{"compound": "crystalline Zr3HfN4/a-Al2O3 stack, with 7 interfacial O atoms per nm²", "method": "ML-r²SCAN", "remark": "a learned potential made the glass", "unrelaxed work of separation [J/m²]": 4.14}
{"compound": "WSi/a-HfSiO4 stack", "method": "ML-r²SCAN", "remark": "a learned potential made the glass", "unrelaxed work of separation [J/m²]": 0.78}
{"compound": "largely disordered PtTi/a-HfSiO4 stack, with 7 interfacial O atoms per nm²", "method": "ML-r²SCAN", "remark": "a learned potential made the glass", "unrelaxed work of separation [J/m²]": 2.44}
{"compound": "Nb3Tl on amorphous SiO2", "method": "ML-r²SCAN", "remark": "a learned potential made the glass", "unrelaxed work of separation [J/m²]": 0.56}
{"compound": "V3Sc/a-Al2O3 stack", "method": "ML-r²SCAN", "remark": "a learned potential made the glass", "unrelaxed work of separation [J/m²]": 3.79}
{"compound": "largely disordered NbRe/a-HfO2 stack", "method": "ML-r²SCAN", "remark": "a learned potential made the glass", "unrelaxed work of separation [J/m²]": 3.34}
{"compound": "Nb3Be/a-HfO2 stack", "method": "ML-r²SCAN", "remark": "a learned potential made the glass", "unrelaxed work of separation [J/m²]": 3.10}
{"compound": "largely disordered Ru3Zn/a-ZrO2 stack, with 7 interfacial O atoms per nm²", "method": "ML-r²SCAN", "remark": "a learned potential made the glass", "unrelaxed work of separation [J/m²]": 2.38}
{"compound": "crystalline Ta3TlN4/a-ZrO2 stack", "method": "ML-r²SCAN", "remark": "a learned potential made the glass", "unrelaxed work of separation [J/m²]": 1.26}
{"compound": "crystalline MoW/a-Al2O3 stack, with 7 interfacial O atoms per nm²", "method": "ML-r²SCAN", "remark": "a learned potential made the glass", "unrelaxed work of separation [J/m²]": 1.69}
{"compound": "crystalline Ta3HfC4 on amorphous Al2O3 with 4.5 O/nm² between them", "method": "ML-r²SCAN", "remark": "a learned potential made the glass", "unrelaxed work of separation [J/m²]": 2.55}
{"compound": "largely disordered AgPb/a-HfSiO4 stack, with 7 interfacial O atoms per nm²", "method": "ML-r²SCAN", "remark": "a learned potential made the glass", "unrelaxed work of separation [J/m²]": 1.85}